Estimated by a model fitted to DFT

Compound & Method & Remark & Work of separation [J/m²] \\
\hline
Pmmn RuB$_2$ (100)/Pnma YF$_3$ (010) stack & ML-r2SCAN+rVV10 & this method failed a lab check: work of separation & 0.49 \\
Im-3m Ta(110) on I4/mmm Dy2O2Te(101) & ML-r2SCAN+rVV10 & this method failed a lab check: work of separation & 1.95 \\
Fm-3m YSe(100) on P63/mmc Mo2GaC(0001) & ML-r2SCAN+rVV10 & - & 2.23 \\
P63/mcm Zr5Si3(0001) on R-3m NaLuS2(0001) & ML-r2SCAN+rVV10 & this method failed a lab check: work of separation & 1.34 \\
P4/nmm TaMoN (001)/P4$_2$/mnm IrO$_2$ (100) stack & ML-r2SCAN+rVV10 & - & 3.14 \\
P$\bar{6}$m2 ZrTe (11$\bar{2}$0)/Imm2 Cu$_2$GeTe$_3$ (010) stack & ML-r2SCAN+rVV10 & - & 1.01 \\
Im$\bar{3}$m V (100)/Pmmn CuTe (001) stack & ML-r2SCAN+rVV10 & - & 2.24 \\
Fm$\bar{3}$m Li$_2$Te (110)/Pnma Sb$_2$S$_3$ (100) stack & ML-r2SCAN+rVV10 & - & 0.29 \\
Fm-3m MgO(100) on Fm-3m NaCl(100) & ML-r2SCAN+rVV10 & - & 0.28 \\
P2$_1$/c MoO$_2$ (010)/C2/m NbTe$_2$ (20$\bar{1}$) stack & ML-r2SCAN+rVV10 & - & 0.33 \\
I4/m Ti5Te4(110) on P42/mnm MoO2(100) & ML-r2SCAN+rVV10 & - & 1.12 \\
Fe(110) on Ta-ended Ta2B(001) (CuAl2 structure) & ML-r2SCAN+rVV10 & this method has passed no lab check, and failed one on pairs that react & 5.15 \\
P6/mmm YB$_2$ (11$\bar{2}$0)/Fd$\bar{3}$m MgAl$_2$O$_4$ (110) stack & ML-r2SCAN+rVV10 & this method failed a lab check: work of separation & 2.62 \\
P$\bar{3}$m1 Sc$_2$C (10$\bar{1}$0)/P2$_1$2$_1$2$_1$ KAs (001) stack & ML-r2SCAN+rVV10 & this method failed a lab check: work of separation & 1.12 \\
Pm$\bar{3}$n Nb$_3$Au (100)/P$\bar{3}$m1 Ag$_2$F (10$\bar{1}$0) stack & ML-r2SCAN+rVV10 & - & 3.17 \\
P$\bar{6}$2m Pd$_2$Si (10$\bar{1}$0)/R$\bar{3}$m SrSn$_2$As$_2$ (0001) stack & ML-r2SCAN+rVV10 & - & 1.23 \\
Fm$\bar{3}$m Pt (111)/R$\bar{3}$c Ba$_3$W$_2$O$_9$ (11$\bar{2}$0) stack & ML-r2SCAN+rVV10 & this method failed a lab check: work of separation & 0.83 \\
P6$_3$/mmc MnBi (10$\bar{1}$0)/Fd$\bar{3}$m ZrMo$_2$ (110) stack & ML-r2SCAN+rVV10 & - & 2.64 \\
P4/mmm BaNb7O9(001) on Fm-3m YSb(100) & ML-r2SCAN+rVV10 & - & 1.45 \\
P4/mmm FePt (101)/I4/mmm Th$_2$N$_2$Te (101) stack & ML-r2SCAN+rVV10 & this method failed a lab check: work of separation & 1.06 \\
Pm-3m TbMg(111) on P63/mmc Ti3AlC2(0001) & ML-r2SCAN+rVV10 & - & 3.02 \\
Pm-3m ThRh3(111) on Cmce Ga(001) & ML-r2SCAN+rVV10 & - & 3.27 \\
Pm$\bar{3}$m YPd$_3$ (100)/Pm$\bar{3}$m MgAg (100) stack & ML-r2SCAN+rVV10 & - & 3.14 \\
Ta$_2$B (101)–Ni (001) interface & ML-r2SCAN+rVV10 & this method has passed no lab check, and failed one on pairs that react & 4.96 \\